At the ML-r2SCAN meta-GGA level, MoNbCsO6 in Imma shows a mh* of 2.50 m_0.
At the ML-r2SCAN meta-GGA level, Ba5PdAg in P21/m shows a free-carrier plasma frequency of 1.48 eV.
At the ML model of the study of adsorption in HSE06+D4 (starting from r2SCAN+rVV10's structures) level, the (10-13) VTa2C3 surface in P-3m1 shows a HSE06-D4 Ead of S of -1.72 eV.
According to ML-r2SCAN meta-GGA, the (411) Ni7LuO12 surface in Im-3 has a surface formation energy of 1.65 J m-2.
At the ML-r2SCAN with HSE06 band edges level, O vacancy in C11H14O3S2 in P21 (in the growth that favours it most) (remark: further charges may be stable) shows a formation energy for EF in the middle of the band gap of 0.55 eV.
According to ML-r2SCAN meta-GGA, Os3CoAl11Mg3 in Fm-3m has a K0 of 129 GPa.
At the ML-r2SCAN meta-GGA level, Hf7Sc2Si8Pd8Au5 in P4mm shows a G-modulus of 66 GPa.
According to ML-r2SCAN meta-GGA, VNbCaBaO6 in Pm has a G-modulus of 90 GPa.
According to ML-HSE06 hybrid DFT, a-Ga12Ge3S30Sb35Si20 (remark: a learned potential made the glass) has a predicted band gap excluding tail states of 1.68 eV.
According to ML-GGA-PBEsol, the (10-10) surface of Mo2Mn2C3 in P63/mmc has a work function of 4.77 eV.
According to ML-r2SCAN+U, with HSE06's ε∞, Bi4GaIn3Te12 in P2_1/c has a static dielectric constant of 30.2.
At the ML-r2SCAN meta-GGA level, the (311) Mg6LaSi2 surface in C2/m shows a work function of 3.67 eV.
At the ML-r2SCAN+U level, the (210) surface of Ba2La2CoSe2O12 in P-1 (from the bulk band edges) shows an ionisation energy of 5.48 eV.
At the ML-r2SCAN meta-GGA level, Ir2CoNb6Y2La in Cmcm shows a free-carrier plasma frequency of 2.90 eV.
According to ML-r2SCAN+rVV10, a-Mg0.6Si0.21Al0.19O1.305 (remark: a learned potential made the glass) has a mass per unit volume of 2.93 g cm⁻³.
According to ML-r2SCAN with HSE06 band edges, Mg2Cu on InGaP2(001) (remark: this method failed a lab check) has an n-SBH of 0.65 eV.
At the ML-r2SCAN meta-GGA level, the (21-30) surface of CaRh3Ge2 in P6/mmm shows a work function of 3.84 eV.
According to ML-r2SCAN+rVV10 with HSE06 band edges, Pnma LaRhO3(100) on F-43m GaAs(110) has a valence band offset ΔEv (positive if lower in the substrate) of -0.99 eV.
According to ML-r2SCAN meta-GGA, AuMg2Ti in Fm-3m has a predicted E_gap of 0.00 eV.
According to ML-r2SCAN meta-GGA, the (111) Ba9Cu5TeS20 surface in Cm has a surface formation energy of 0.39 J m-2.
According to ML-r2SCAN+rVV10, KInSiS4 in P21 has a direction-averaged phonon thermal conductivity of the isotopically pure crystal at 300 K from the Boltzmann transport equation with r2SCAN of 0.79 W/m·K.
According to ML-r2SCAN meta-GGA, PtIr10Ti8Zr in Pmmm has a G-modulus of 99 GPa.
According to ML-r2SCAN+rVV10, Sn3In10Te12 in F222 has a conduction-band effective mass of 0.31 m_0.
At the ML-HSE06 hybrid DFT level, amorphous Mg78Ta11La7Si4 oxide (remark: a learned potential made the glass) shows a predicted Eg (with band tails) of 4.85 eV.